Estimated by a model fitted to DFT

- 4H-SiC (space group P63mc), Zn_Si-C_i complex: estimated HSE06 binding energy (positive if they attract) (Zn_Si(-1) + C_i(+2) → Zn_Si–C_i(+1)) 2.67 eV